# Approximate values from a learned model for known or invented materials (not simulated directly)

crystal, theory, grain boundary segregation free energy [eV]
Pt with F in solid solution (500 K), ML-r2SCAN meta-GGA, -0.66